BaGeTeO6 (#149), F on the O site (F_O) | ML-r²SCAN with HSE06 band edges (remark: further charges may be stable) | charge-state transition level (+1/0) referenced to the VBM: 3.76 eV